ML-r2SCAN meta-GGA gives non-crystalline La16.4Si11.1Ta7.3O65.2 (remark: a learned potential made the glass) a predicted energy gap including band tails of 4.25 eV. ML-r2SCAN meta-GGA predicts that amorphous Si53Mg47 oxynitride with 27% N (remark: a learned potential made the glass) has a predicted energy gap including band tails of 3.33 eV. ML-r2SCAN meta-GGA gives amorphous Sb61Al39 oxide (remark: a learned potential made the glass) a predicted energy gap including band tails of 2.69 eV. ML-HSE06 hybrid DFT gives amorphous Ga21S37Te42 (remark: a learned potential made the glass) a predicted bandgap energy with band tails omitted of 1.44 eV. ML-HSE06 hybrid DFT gives non-crystalline Si–Al–O–N (23.7 at.% Si, 13.9 at.% Al, 50.5 at.% O and 11.9 at.% N) (remark: a learned potential made the glass) a predicted energy gap including band tails of 4.82 eV. ML-r2SCAN meta-GGA gives non-crystalline Si–Al–Y–O–N (24.3 at.% Si, 12.5 at.% Al, 2.3 at.% Y, 40.8 at.% O and 20.1 at.% N) (remark: a learned potential made the glass) a predicted energy gap including band tails of 3.57 eV. ML-HSE06 hybrid DFT gives non-crystalline Al24Sc16O60 (remark: a learned potential made the glass) a predicted energy gap including band tails of 5.28 eV. ML-HSE06 hybrid DFT predicts that non-crystalline Si29.6Sr5.6O64.8 (remark: a learned potential made the glass) has a predicted energy gap including band tails of 5.47 eV.